Estimates, from a fitted model

Columns: ML-estimated band gap [electronvolts]; ML-estimated energy of formation [eV per atom]
TlEuF3: 2.48 -3.17
Y$_{0.9}$Gd$_{0.1}$O$_{66}$: 2.99 -0.05
La$_{0.3}$Y$_{0.7}$AlO$_3$: 6.72 -3.74
Cu$_{0.25}$Zn$_{0.75}$SeO$_3$: 2.98 -1.22
Cl0.95Br0.05: 3.09 -0.13
MnTi(AlS3)2: 1.23 -1.32
Rb$_2$YCu$_3$Te$_4$: 1.28 -0.87
YNaTe2O6: 3.88 -2.03
Ba$_3$Mo$_{0.9}$Lu$_{0.1}$NbO$_{8.5}$: 3.31 -2.99
AgAl0.75Sb0.25Te2: 1.21 -0.34
Zn$_2$Se$_{0.75}$S$_{0.25}$Cl$_2$O$_3$: 4.79 -1.43
Ti$_{0.9}$Sn$_{0.1}$O$_2$: 3.20 -3.13
Eu0.6Ce0.4ZnPO: 1.08 -1.95
Ag$_2$MgSnSe$_4$: 1.53 -0.56
Ge$_{0.08}$Pb$_{0.92}$Se$_{0.9}$S$_{0.1}$: 0.28 -0.47
Ca3Cu2H2O4: 2.64 -1.96
Eu$_4$SeI$_6$: 2.75 -1.98
CuIn$_{0.43}$Al$_{0.57}$S$_2$: 2.36 -0.84
V$_6$PIrO$_{17}$: 1.21 -2.28
Sr2CaMo0.8W0.2O6: 2.79 -2.93
Sn$_{0.9}$Pb$_{0.1}$O: 1.46 -1.42
CsHgAgS$_2$: 2.52 -0.63
YAsS$_2$O$_2$: 2.92 -1.85
In8S3.68Te11.32: 1.21 -0.39
Eu0.9Gd0.1PO4: 3.32 -3.18
Al$_6$As$_4$S$_{15}$: 2.57 -0.82
RbCd$_4$Co$_5$S$_{12}$: 0.92 -0.65
BiSCl$_{0.87}$I$_{0.13}$: 1.80 -0.66
KZnSbSe$_3$: 1.75 -0.76
Zn$_{0.92}$Mn$_{0.08}$O: 3.31 -1.81
Cr$_{0.95}$Bi$_{0.05}$I$_3$: 0.94 -0.56
NdNa3As2S8: 2.29 -0.98